Learned estimates of DFT results for possibly hypothetical materials:

Crystal	Symmetry	Functional	Shear modulus [GPa]
SrPdF5	P-1	ML-r2SCAN	18.7
Rb2AgGaF6	Fm-3m	ML-r²SCAN+U	16.4
Zr4Os2Te	Fd-3m	ML-r2SCAN	51
CsNaAl2Br8	R-3	ML-r²SCAN+rVV10	6.1
Sc2ZrO5	Pnma	ML-r²SCAN+rVV10	86
ZrFe6Sn4	P-6m2	ML-r2SCAN	34.0
SrTiN2	P4/nmm	ML-r2SCAN	56
CrAsS3	Pnma	ML-r²SCAN+rVV10	25.0
Sr2Ti2BIrF	Cm	ML-r2SCAN	31.7
W3ZrC4	P21/c	ML-r2SCAN	224
In18OsIrReO36	P3	ML-r2SCAN	68
Ce6Hf2Mg27Sn	Fm-3m	ML-r2SCAN	25.4
NaAl5Sb5I	Pmn21	ML-r²SCAN+rVV10	20.6
Mn10Nb3MoPt9W	Cm	ML-r2SCAN	81
CaSeO3	P21/m	ML-r2SCAN	33.9
Sr4Ni3Au	Pmm2	ML-r2SCAN	18.3
ZrTaO4	P21/c	ML-r²SCAN+rVV10	89
Sc4Pt2BeAs	Pm	ML-r2SCAN	44.3
Y6AlAs5	C2/m	ML-r2SCAN	47.8
BaSr2EuGa2Ag2Bi2	Pm	ML-r2SCAN	21.1
Ba5Sr6Ca3Si7	Cc	ML-r²SCAN+rVV10	19.2
La3ZnIn4NiC3	C2/m	ML-r2SCAN	35.9
RuCu4Zn5	Pmmm	ML-r2SCAN	52
C10H28Fe2N2O18	P-1	ML-r²SCAN+U+rVV10	11.6